Machine-learning estimates:

According to ML-r²SCAN, monoclinic Be3 Cr8 Mn1 S16 (P21/m) has a hole mass of 3.17 m_e.
At the ML-r2SCAN+rVV10 level, tetragonal Ga1 Ge1 Ir4 Mg2 Rb1 (I4mm) shows a predicted band gap of 0.00 eV.
According to ML-r2SCAN with HSE06 band edges, a Pd3B/SiGe(110) Schottky junction (remark: this method failed a lab check) has an electron barrier of 0.74 eV.
At the ML-r2SCAN+rVV10 level, Sr4P2O(101) on top of Ru(0001), coincidence cell 2 (remark: this method failed a lab check) shows a work of separation of 1.91 J/m².
At the ML-r²SCAN level, the interchange of one Co atom and one Si atom in orthorhombic Co2Si (charge: 0) shows an energy to exchange two nearby atoms of 1.55 eV.
According to ML-r2SCAN+rVV10, Tl3AsSeS3 (P63) has a hole mass of 1.10 m_e.
At the ML-r2SCAN+rVV10 with HSE06 band edges level, LiRhO2(0001) with a ZnSe(110) overlayer shows a valence offset (film less substrate) of -1.43 eV.
According to ML-r²SCAN, the (010) surface of FePtSi2 (P21) has a surface energy of 1.55 J/m².